Crystal & Theory & VBO (GaN relative to Cu2CdSnS4) [eV] \\
\hline
GaN (110) (F-43m) on Cu2CdSnS4 (001) (I-42m) & ML-r²SCAN+rVV10 with HSE06 band edges & -0.87 \\